Sr2BeMoS6 (112) (I4/m)
functional: an ML model of the study of adsorption in HSE06+D4 (starting from r2SCAN's structures)
adsorption energy of OH by HSE06+D4: 0.25 eV

Cu2TiO3 (C2/m), (40-1) surface
functional: an ML model of the study of adsorption in HSE06+D4 (starting from r2SCAN's structures)
adsorption energy of CH3 by HSE06+D4: 1.05 eV

Ca2HgSe3 (01-12) (P-3m1)
functional: ML-RPBE
adsorption energy of H by RPBE: 0.89 eV

AgAs3 (110) (Im-3)
functional: ML-RPBE
adsorption energy of CH3 by RPBE: 0.81 eV

Er3Ru2GaSb2 (010) (Cmcm)
functional: ML-RPBE
adsorption energy of NH2 by RPBE: -0.89 eV

NiFeO2 (01-12) (R-3m)
functional: an ML model of the study of adsorption in HSE06+D4 (starting from r2SCAN's structures)
adsorption energy of H2O by HSE06+D4: -0.73 eV

Hf10Ga3La3 (0001) (P-62m)
functional: an ML model of the study of adsorption in HSE06 (starting from r2SCAN's structures)
adsorption energy of OH by HSE06: -2.64 eV

Sr3ZrSe5 (0001) (P3112)
functional: ML-r²SCAN
adsorption energy of CH3 by r2SCAN: 0.92 eV

Y2GaTe (010) (Cmcm)
functional: ML-r²SCAN
adsorption energy of H by r2SCAN: -0.14 eV

Ag3Sb (321) (I-43d)
functional: ML-RPBE
adsorption energy of CO by RPBE: -0.25 eV

Ta5Ga3B (P63/mcm), (11-20) surface
functional: ML-RPBE
adsorption energy of CH3 by RPBE: 0.05 eV

NbRh2Zn (111) (Pmmn)
functional: an ML model of the study of adsorption in HSE06+D4 (starting from r2SCAN's structures)
adsorption energy of H by HSE06+D4: -0.84 eV